A native arsenic interstitial in Al2KGeAs [P2/m, No. 10] (in the growth that favours it most) was studied in ML-r2SCAN with HSE06 band edges (remark: further charges may be stable), where its defect formation energy ΔHD,q (q = +1, EF = EV) equals 2.20 eV.

Within ML-r2SCAN with HSE06 band edges, a fluorine-on-sulfur substitution in Ag2Ga4Zn3MnCaS12 [P-1, No. 2] (in the growth that favours it most) (remark: further charges may be stable) is found to have a defect formation energy ΔHD,q (q = +1, EF = EV) of -0.13 eV.

Within ML-r2SCAN+rVV10 with HSE06 band edges, a nickel-on-gallium substitution in Ga4GeSb2Te [I-42m, No. 121] (in the growth that favours it most) (remark: further charges may be stable) is found to have a defect formation energy ΔHD,q (q = +1, EF = EV) of 2.41 eV.

Within ML-r2SCAN with HSE06 band edges, a germanium vacancy defect in HgMg2GeSe4 [I-42m, No. 121] (in the growth that favours it most) (remark: further charges may be stable) is found to have a defect formation energy ΔHD,q (q = +1, EF = EV) of 1.68 eV.